Machine-learning estimates, not calculations

[estimated r²SCAN+rVV10] NdPt₂(110)/rhombohedral LaAlO₃(11-20) junction (remark: this method failed a lab check: work of separation): ideal work of separation = 2.14 J m⁻²
[estimated r²SCAN+rVV10] TiSi₂(111) [Fddd]/TiRe(111) junction: ideal work of separation = 5.51 J m⁻²
[estimated r²SCAN+rVV10] Nb₂C(100)/TaGe₂(10-11) junction: ideal work of separation = 4.03 J m⁻²
[estimated r²SCAN+rVV10] Pd(111) on BeO(11−20) (wurtzite structure) (remark: this method failed a lab check: a work of adhesion's change between two substrates): ideal work of separation = 0.95 J m⁻²
[estimated r²SCAN+rVV10] K(110)/LaAlO₃(10−14) stack (remark: this method failed a lab check: a work of adhesion's change between two substrates): ideal work of separation = 0.58 J m⁻²
[estimated r²SCAN+rVV10] MgPd(111)/ZrTe₅(010) junction: ideal work of separation = 1.23 J m⁻²
[estimated r²SCAN+rVV10] Fm-3m Li3Sb(111) on Pnma SrCaSn(100): ideal work of separation = 0.88 J m⁻²
[estimated r²SCAN+rVV10] Pm-3n V3Si(100) on I41/a CaWO4(101) (remark: this method failed a lab check: work of separation): ideal work of separation = 1.28 J m⁻²
[estimated r²SCAN+rVV10] Fm-3m Co2FeGa(111) on Cmcm TlI(010) (remark: this method failed a lab check: work of separation): ideal work of separation = 1 J m⁻²
[estimated r²SCAN+rVV10] Nd(0001)/YPt₂(110) junction: ideal work of separation = 3.05 J m⁻²
[estimated r²SCAN+rVV10] I4/mmm WSi2(001) on Pmn21 Cu3AsS4(110) (remark: this method failed a lab check: work of separation): ideal work of separation = 1.55 J m⁻²
[estimated r²SCAN+rVV10] Na(110)/Mo₃Ge(100) junction: ideal work of separation = 1.61 J m⁻²
[estimated r²SCAN+rVV10] TaON(100)/Ba₂HfS₄(001) junction: ideal work of separation = 0.99 J m⁻²
[estimated r²SCAN+rVV10] Pm-3m HoHg(110) on R-3c NdAlO3(10-14) (remark: this method failed a lab check: work of separation): ideal work of separation = 1.98 J m⁻²
[estimated r²SCAN+rVV10] Ti₅Te₄(100)/TiGe₂(111) junction: ideal work of separation = 1.06 J m⁻²
[estimated r²SCAN+rVV10] P4/mbm Nb3B2(100) on Cmce CoGe2(110): ideal work of separation = 4.44 J m⁻²
[estimated r²SCAN+rVV10] TiSi₂(001) [Fddd]/BaCu₂O₂(001) junction (remark: this method failed a lab check: work of separation): ideal work of separation = 2.03 J m⁻²
[estimated r²SCAN+rVV10] Fm-3m Pt(100) on R-3m NaScO2(0001) (remark: this method failed a lab check: work of separation): ideal work of separation = 0.86 J m⁻²
[estimated r²SCAN+rVV10] VRh₃(110)/AlNbO₄(110) junction (remark: this method failed a lab check: work of separation): ideal work of separation = 1.99 J m⁻²
[estimated r²SCAN+rVV10] Pt₂Ge₃(001)/Hf₂Si(101) junction: ideal work of separation = 3.38 J m⁻²
[estimated r²SCAN+rVV10] Au(110)/rhombohedral Ga₂O₃(01-12) junction (remark: this method failed a lab check: work of separation): ideal work of separation = 1.08 J m⁻²
[estimated r²SCAN+rVV10] Rh(100)/TaN(10-11) [P-62m] junction: ideal work of separation = 4.39 J m⁻²
[estimated r²SCAN+rVV10] TbN(100)/ZnSnSb₂(110) junction: ideal work of separation = 0.77 J m⁻²
[estimated r²SCAN+rVV10] Fm-3m NiSi2(110) on P63/mmc Tb(10-10): ideal work of separation = 3.66 J m⁻²
[estimated r²SCAN+rVV10] Fd-3m La2Hf2O7(110) on Fm-3m CsH(110): ideal work of separation = 0.53 J m⁻²
[estimated r²SCAN+rVV10] CuSe₂(010)/SrGa₄(112) junction: ideal work of separation = 1.11 J m⁻²
[estimated r²SCAN+rVV10] Dy(0001)/TaTe₂(20-1) junction: ideal work of separation = 1.98 J m⁻²
[estimated r²SCAN+rVV10] SnSe(100) [Pnma]/KCl(110) junction: ideal work of separation = 0.27 J m⁻²
[estimated r²SCAN+rVV10] Fm-3m Pt(111) on Pm-3m PrMg(110): ideal work of separation = 4.14 J m⁻²
[estimated r²SCAN+rVV10] Fe₂B(211)/tetragonal YSi₂(103) junction: ideal work of separation = 2.9 J m⁻²
[estimated r²SCAN+rVV10] Cu(001)/Sn-ended CaSnO₃(010) stack (remark: this method failed a lab check: a work of adhesion's change between two substrates): ideal work of separation = 1.71 J m⁻²
[estimated r²SCAN+rVV10] NbAs(001)/BaI₂(101) junction (remark: this method failed a lab check: work of separation): ideal work of separation = 0.93 J m⁻²